Estimates for ideal, clean interfaces

When a film of hexagonal NdGa2(10-12) on cubic ZnGa2O4(100) is calculated with ML-predicted r2SCAN+rVV10 (remark: this method failed a lab check: work of separation), the ideal work of separation is 2.99 J/m^2. We ran ML-predicted r2SCAN+rVV10 on a film of rhombohedral RbLuS2(0001) on rhombohedral Al2O3(0001) and found that its ideal work of separation is 0.52 J/m^2. When Immm Na2PtO2(011) on C2/m BaBiO3(10-1) is calculated with ML-predicted r2SCAN+rVV10, the ideal work of separation is 0.91 J/m^2. When a film of cubic PbS(100) on hexagonal SrIn2P2(0001) is calculated with ML-predicted r2SCAN+rVV10, the ideal work of separation is 1.06 J/m^2. When a film of α-Ga(001) on rhombohedral Zr3O(0001) is calculated with ML-predicted r2SCAN+rVV10, the ideal work of separation is 3.23 J/m^2. When a film of face-centered cubic Rh(100) on hexagonal LaCu2(10-11) is calculated with ML-predicted r2SCAN+rVV10, the ideal work of separation is 3.97 J/m^2. We ran ML-predicted r2SCAN+rVV10 on P6/mmm BaAg5(10-10) on P42/mnm CrO2(100) and found that its ideal work of separation is 2.33 J/m^2. When a film of monoclinic ScTaO4(010) on rhombohedral ScBO3(10-11) is calculated with ML-predicted r2SCAN+rVV10, the ideal work of separation is 1.42 J/m^2.